Surrogate-model predictions

hexagonal Tm (10-10) deposited on rock-salt NdTe (100) / surrogate r2SCAN+rVV10 / ideal work of separation (W_sep): 1.48 J/m2
tetragonal Zr5Te4 (110) deposited on orthorhombic YGe (010) / surrogate r2SCAN+rVV10 / ideal work of separation (W_sep): 1.13 J/m2